ML-r2SCAN+rVV10 predicts that amorphous Ge61Zn27Ga9Sn3 oxide (remark: a learned potential made the glass) has a formation energy of -1.72 eV per atom.
ML-r2SCAN+rVV10 predicts that amorphous Nb56La23Mg21 oxide (remark: a learned potential made the glass) has a formation energy of -3.12 eV per atom.
ML-DFT (r2SCAN) predicts that glassy Mo–Fe–P (48 at.% Mo, 47 at.% Fe and 5 at.% P) (remark: a learned potential made the glass) has a formation energy of 0.21 eV per atom.
ML-r2SCAN+rVV10 gives SiGaOx glass (Si:Ga = 89:11) (remark: a learned potential made the glass) a formation energy of -2.86 eV per atom.
ML-r2SCAN+rVV10 gives amorphous H33C57Si10 at 2.910 g/cm³ (remark: a learned potential made the glass) a formation energy of 0.37 eV per atom.
ML-r2SCAN+rVV10 gives SiTaPOx glass (Si:Ta:P = 84:12:4) (remark: a learned potential made the glass) a formation energy of -2.95 eV per atom.
ML-r2SCAN+rVV10 gives germanium hafnium zirconium oxide glass (Hf/(Ge+Hf+Zr) = 0.37, Zr/(Ge+Hf+Zr) = 0.1) (remark: a learned potential made the glass) a formation energy of -2.62 eV per atom.
ML-r2SCAN+rVV10 gives Si-La-O-N glass (cation ratio Si:La = 75:25, N/(N+O) = 0.47) (remark: a learned potential made the glass) a formation energy of -2.25 eV per atom.
ML-r2SCAN+rVV10 predicts that As–Sb–Te–Se glass (18 at.% As, 23 at.% Sb, 18 at.% Te and 41 at.% Se) (remark: a learned potential made the glass) has a formation energy of -0.06 eV per atom.
ML-r2SCAN+rVV10 gives Si0.143B0.275C0.582:H glass (9 at.% H, 2.864 g/cm3) (remark: a learned potential made the glass) a formation energy of 0.37 eV per atom.
ML-r2SCAN+rVV10 gives amorphous Cu61B28Hf11 oxynitride with 7% N (remark: a learned potential made the glass) a formation energy of -1.86 eV per atom.
ML-DFT (r2SCAN) predicts that amorphous Mo58N23B19 (remark: a learned potential made the glass) has a formation energy of -0.14 eV per atom.